Estimates, from a fitted model

For each compound: ML-estimated band gap [electron volts]; ML-estimated Debye temperature [K]; ML-estimated bulk modulus B [GPa]
Pb2STe: 0.34, 173, 45.7
Ca0.95Ba0.05TiO3: 3.33, 618, 174
AlTe: 2.08, 199, 27.9
La2Mn2S2O3 (#139): 1.75, 311, 85
Ba3AlSb3: 0.82, 182, 30.4
CuIn0.64Ga0.36Se2: 1.19, 234, 60
La0.2Dy2.8Al0.5SiS7: 2.60, 307, 74
SnAgBiSe3: 0.52, 164, 44.6
HgICl: 3.11, 100, 13.3
LaCeO3: 2.66, 354, 119
Zr0.51Ti2.49N4: 0.98, 757, 255
GdCd3.2Ca0.8Bi3O10: 2.91, 293, 97
Sr3HfCr3SO13: 2.56, 420, 92
Ba2NaCu3Te5: 0.33, 175, 35.9
CrSbSe2.88S0.12: 0.71, 217, 42.1
Al0.99In0.01As: 2.21, 388, 74
DySeS: 1.38, 265, 75
BaHgTe2: 1.08, 145, 30.2
Cu0.04Cd1.96As2O7: 3.81, 352, 98
V2Zn2.25Cu0.75Bi4O14: 2.12, 298, 76
BiSnB0.25As0.75S4: 1.48, 200, 30.9
Ti0.75Sn0.25Se2: 0.17, 216, 40.1
ZnP2H4O4: 6.04, 317, 23.7
LiNd2NaO6: 4.10, 388, 88
Al0.07Cd0.93Sb0.1Te0.9: 1.33, 165, 40.9
CsSb3S5: 1.97, 179, 20.9
Bi2Te2O (#166): 0.37, 157, 45.6
GeCuN2: 1.44, 499, 168
K2Hg6O7: 2.31, 159, 44.9
Fd-3m Pr1.4Nd0.6Ru2O7: 0.30, 455, 176
Zn2B2O5: 4.37, 488, 108
K3.2Cs0.8HgP2: 1.46, 164, 17.9